Estimates, from a fitted model

# ML-estimated elastic constant C12 [GPa]; ML-estimated mean atomic volume [Å³]; ML-estimated coefficient of thermal conductivity [W/(m K)]; ML-estimated rigidity modulus [GPa]
InSbO4 is 110, 11.87, 29.7, 88
Cs2SeBr6 is 10, 34.1, 0.498, 7.1
RbB3F10 is 6.7, 14.14, 1.69, 7.0
Sr8Ti9Mn2O30 is 110, 11.82, 2.68, 86
Na3TiO is 18, 22.5, 16.1, 13.0
GdCu3 is 65, 16.64, 25.9, 30.2
Ta0.7W0.3 is 180, 17.36, 47.2, 83
Sb3.32As0.68 is 27, 28.8, 9.0, 23.1
Rb2AgBiCl6 is 21, 30.5, 0.433, 8.8
Zr0.8Ti0.2B1.97 is 55, 9.93, 94, 235
Cd2TiO4 is 110, 12.41, 2.61, 45.6
Ca0.5Y0.12F2.5 is 18, 15.46, 1.68, 11.7
Cr2O is 120, 10.61, 10.9, 90
Al0.792Ni3.04Pd0.08Ge0.088 (space group Pm-3m) is 150, 11.40, 22.5, 81
ZrSi12 (space group Fm-3m) is 59, 17.38, 24.6, 65
CoNiGe is 140, 11.70, 12.7, 64
CoCl3 is 12, 21.5, 1.89, 13.6
Co4Zr3Ni3 is 130, 13.87, 12.2, 66
Co0.92Ni0.08 is 140, 11.19, 85, 81
AlMo is 120, 15.11, 35.6, 97
YCo2CB2 is 140, 10.87, 25.3, 81
Zn2Si (space group Fm-3m) is 49, 17.27, 12.2, 49.1
CaBr2F8 is 9, 16.24, 0.96, 9.2
Cu0.88N0.12 (space group Fm-3m) is 110, 11.74, 36.2, 49.9